Estimates, from a fitted model

The room-temperature ML-estimated bulk modulus for Y2Ni11.99Co0.01P7 (space group P-6, hexagonal) is approximately 187 GPa.
Table 1. Selected properties of Sr0.98Eu0.02 (Im-3m, cubic). ML-estimated compression modulus: 12.3 GPa
F1 Fe8 Zr3 has a room-temperature ML-estimated bulk modulus B of 205 GPa.
The ML-estimated bulk modulus shown by Br6 Li2 Pt1 is 20 GPa.
Yes — the room-temperature ML-estimated bulk modulus of Al0.8Co6.32W0.2904V0.5896 [Pm-3m, cubic] is 190 GPa.